compound & symmetry & system & method & work function Φ [eV] \\
\hline
TiMnGe & P-62m & (30-31) surface & ML-r2SCAN meta-GGA & 4.2 \\
(001)-oriented Sc₅Pt₄Cu surface & #123 & - & ML-r2SCAN meta-GGA & 4.2 \\